Machine-learning estimates, not calculations

With surrogate r2SCAN+rVV10, we obtain for a CuAu(101) coating on KCl(110) (rock salt structure) (remark: this method failed a lab check: a work of adhesion's change between two substrates) a work of separation (WoS) of 0.49 J m-2.
With surrogate r2SCAN+rVV10, we obtain for monoclinic Cu2SiSe3(010) with a cubic CoSi2(111) overlayer (remark: this method failed a lab check: work of separation) a work of interfacial separation of 1.23 J m-2.
Calculations on cubic TiRu(100) with a hexagonal Ru7B3(0001) overlayer with surrogate r2SCAN+rVV10 yield a work of interfacial separation of 5.61 J m-2.
Calculations on cubic GaP(111)A with a hexagonal Hf5Si3(0001) overlayer with surrogate r2SCAN+rVV10 (remark: this method failed a lab check: work of separation) yield a work of interfacial separation of 3.14 J m-2.
With surrogate r2SCAN+rVV10, we obtain for stannite-type Cu2CdSnTe4(101) with a cubic LuS(100) overlayer (remark: this method failed a lab check: work of separation) a work of interfacial separation of 1.49 J m-2.
With surrogate r2SCAN+rVV10, we obtain for orthorhombic GeS(100) with a cubic Xe(111) overlayer a work of interfacial separation of 0.2 J m-2.
Calculations on a CuPd(110) coating on Ta-terminated Ta2N(0001) (ε-Fe2N structure) with surrogate r2SCAN+rVV10 (remark: this method has passed no lab check, and failed one on pairs that react) yield a work of separation (WoS) of 5.05 J m-2.
With surrogate r2SCAN+rVV10, we obtain for Fd-3m ScNi2(111) on P-6m2 WN(10-12) a work of interfacial separation of 4.5 J m-2.
Calculations on orthorhombic Na2S5(110) with a fcc Cu(100) overlayer with surrogate r2SCAN+rVV10 (remark: this method failed a lab check: work of separation) yield a work of interfacial separation of 1.51 J m-2.
With surrogate r2SCAN+rVV10, we obtain for tetragonal AgInS2(110) with an orthorhombic Bi2TeO6(110) overlayer a work of interfacial separation of 1 J m-2.
With surrogate r2SCAN+rVV10, we obtain for hexagonal GaS(0001) with a rhombohedral As(0001) overlayer (remark: this method failed a lab check: work of separation) a work of interfacial separation of 0.29 J m-2.
With surrogate r2SCAN+rVV10, we obtain for Aem2 Bi2TeO5(100) on R-3m SrCN2(01-12) a work of interfacial separation of 0.59 J m-2.